1. ThCoGe (C2/m): ML-DFT-r2SCAN C$_{11}$ 173 GPa
2. V5W4Cr (P4/mmm): ML-DFT-r2SCAN d(log moment)/d(log volume) 8.70
3. Tl2SeS3 (Pnma): ML-r2SCAN+rVV10 estimated minimum direct band gap 1.29 eV
4. Zr2Ni (Pnma): ML-DFT-r2SCAN R at λ = 550 nm 52.7 %
5. Sc$_{5}$Cu$_{2}$S (I4/mcm): ML-DFT-r2SCAN lowest bare plasma energy over all polarisations 1.64 eV
6. P6$_{3}$/mcm Nb$_{5}$N$_{6}$(10$\bar{1}$0) grown on Im$\bar{3}$m Mo(110): ML-r2SCAN+rVV10 Φ(Nb$_{5}$N$_{6}$) − Φ(Mo) -0.98 eV
7. Sn$_{4}$RhAg$_{3}$ (Pmm2): ML-DFT-r2SCAN min. plasma freq. 4.17 eV
8. Y4GeTe2S (P2/m): ML-r2SCAN+rVV10 average interband ε₂ between 800 and 2500 nm 7.4